{"formula": "C₇H₅AgN₂", "sg": "P2₁/c", "xc": "ML-r2SCAN meta-GGA", "average LTC at 300 K excluding isotope scattering, from r2SCAN Boltzmann transport calculations [W/m-K]": 1.39}